compound & symmetry & system & method & remark & result \\
\hline
Ca5Bi2O2 & #164 & - & ML-r²SCAN & - & static dielectric constant 20.7 \\
R-3m Y2C(10-14) on F-43m HoAuSn(110) & - & - & ML-r²SCAN+rVV10 & this method failed a lab check & work of separation 1.96 J/m² \\
Tl2SiSe3 & #2 & - & ML-r²SCAN and r²SCAN+rVV10 & - & static dielectric constant 19.6 \\
Rh(100)/PbI2 monolayer & - & - & ML-r²SCAN+rVV10 with HSE06 band edges & this method failed a lab check & electron barrier 1.19 eV \\
ScAsTe & #198 & - & ML-r²SCAN & - & static dielectric constant 30.0 \\
Zr2Cu on Ge(111) & - & - & ML-r²SCAN with HSE06 band edges & this method failed a lab check & electron barrier 0.47 eV \\
Zn2Ga3CuS7 & #82 & - & ML-r²SCAN & - & bulk modulus 68 GPa \\
Sr3Cd3Si4O14 & #1 & vacant oxygen site & ML-DD-RSH-CAM & further charges may be stable & transition level above valence band (0/-1) 6.41 eV \\
Tl4ThS4 & #12 & - & ML-r²SCAN+rVV10 & - & formation energy -1.07 eV/atom \\
Mg2W3N5 & P-6m2 & (0001) surface & ML-r²SCAN & - & surface energy 2.55 J/m2 \\
BaLa2O4 & #15 & - & ML-HSE06 & - & estimated band gap 4.82 eV \\
CaAg2GeSi & #107 & (001)-oriented surface & ML-r²SCAN & - & work function 3.73 eV \\
InAg8H7Se2S7 & Pnma & - & ML-HSE06 & - & estimated band gap 1.97 eV \\
Ni in Rh at 900 K & - & - & ML-r²SCAN & - & free energy of segregation to grain boundaries -0.21 eV \\
Ta0.6Si0.4O2.3/4H-SiC interface & - & - & ML-r²SCAN with hybrid band edges & a learned potential made the glass; this method failed a lab check & electron barrier 0.79 eV \\
LiMg4Ru2H13 & P63/mmc & - & ML-HSE06 & - & estimated band gap 4.52 eV \\
Y4PtZn3 & #123 & - & ML-r²SCAN & - & plasma frequency 3.90 eV \\
YB2Cu5 & #139 & - & ML-r²SCAN & - & shear modulus 61 GPa \\
ThCu4Rh & #187 & - & ML-r²SCAN & - & estimated band gap 0.00 eV \\
junction between Si1−xGex (x = 0.8125) and Si1−xGex (x = 0.125), (001) orientation, at the in-plane lattice constant of Si & - & - & ML-HSE06 with spin–orbit coupling & this method failed a lab check & hole barrier from the first layer into the second 0.72 eV \\
K2Li3CrO4 & #85 & T = 300 K & ML-r²SCAN+U & - & isotopically pure lattice thermal conductivity 2.47 W/(m K) \\
CeZnGa3 & I-4m2 & - & ML-r²SCAN+rVV10 & - & formation energy -0.53 eV/atom \\
V3Ge/GaN(0001) & - & - & ML-r²SCAN & - & interface energy 1.12 J/m² \\
glassy Ge22Sb33Te45 & - & - & ML-r²SCAN+rVV10 & a learned potential made the glass & Young's modulus 25.6 GPa \\